1. a-Hf<sub>0.44</sub>Al<sub>0.29</sub>Si<sub>0.17</sub>Zr<sub>0.1</sub>O<sub>1.172</sub>N<sub>0.456</sub>: ML-r²SCAN+rVV10 (remark: a learned potential made the glass) formation energy -2.85 eV/atom
2. a-Ti<sub>36</sub>Al<sub>25</sub>W<sub>26</sub>Ta<sub>13</sub>: ML-DFT-r2SCAN (remark: a learned potential made the glass) formation energy 0.01 eV/atom
3. a-Co<sub>74</sub>Ni<sub>14</sub>Zr<sub>10</sub>Al<sub>2</sub>: ML-DFT-r2SCAN (remark: a learned potential made the glass) formation energy 0.00 eV/atom
4. amorphous 38.9In<sub>2</sub>O<sub>3</sub>-38.9ZnO-22.2SnO<sub>2</sub> (mol%): ML-r²SCAN+rVV10 (remark: a learned potential made the glass) formation energy -1.72 eV/atom
5. amorphous As6Ta8Se78Te8: ML-r²SCAN+rVV10 (remark: a learned potential made the glass) formation energy -0.10 eV/atom
6. a-N<sub>82</sub>Fe<sub>9</sub>Zr<sub>9</sub>: ML-DFT-r2SCAN (remark: a learned potential made the glass) formation energy -0.42 eV/atom
7. a-Fe<sub>53</sub>Co<sub>26</sub>B<sub>21</sub>: ML-DFT-r2SCAN (remark: a learned potential made the glass) formation energy 0.01 eV/atom
8. a-Fe<sub>75</sub>B<sub>13</sub>Ti<sub>12</sub>: ML-DFT-r2SCAN (remark: a learned potential made the glass) formation energy 0.02 eV/atom
9. amorphous Sb38Ge12Te50: ML-r²SCAN+rVV10 (remark: a learned potential made the glass) formation energy 0.04 eV/atom
10. amorphous 64.8SiO<sub>2</sub>-13.6Al<sub>2</sub>O<sub>3</sub>-21.6ZrO<sub>2</sub> (mol%): ML-r²SCAN+rVV10 (remark: a learned potential made the glass) formation energy -3.12 eV/atom
11. a-Al<sub>24</sub>Se<sub>50</sub>Bi<sub>20</sub>S<sub>6</sub>: ML-r²SCAN+rVV10 (remark: a learned potential made the glass) formation energy -0.65 eV/atom
12. amorphous 67.9SiO<sub>2</sub>-9.5Sc<sub>2</sub>O<sub>3</sub>-9.5Al<sub>2</sub>O<sub>3</sub>-13.1ZrO<sub>2</sub> (mol%): ML-r²SCAN+rVV10 (remark: a learned potential made the glass) formation energy -3.18 eV/atom
13. amorphous 44Al<sub>2</sub>O<sub>3</sub>-42Bi<sub>2</sub>O<sub>3</sub>-14B<sub>2</sub>O<sub>3</sub> (mol%): ML-r²SCAN+rVV10 (remark: a learned potential made the glass) formation energy -2.30 eV/atom
14. amorphous Fe84Si10B6: ML-DFT-r2SCAN (remark: a learned potential made the glass) formation energy 0.02 eV/atom
15. amorphous Si86La14 oxide: ML-r²SCAN+rVV10 (remark: a learned potential made the glass) formation energy -3.08 eV/atom
16. amorphous 29In<sub>2</sub>O<sub>3</sub>-42.6SnO<sub>2</sub>-28.4ZnO (mol%): ML-r²SCAN+rVV10 (remark: a learned potential made the glass) formation energy -1.74 eV/atom